Estimated by a model fitted to DFT

Q: What does ML-estimated r²SCAN+rVV10 give for Sc(0001) on W2B(101) (CuAl2 structure) (remark: this method has passed no lab check, and failed one on pairs that react)?
A: The work of separation W_sep is 4.54 J/m2.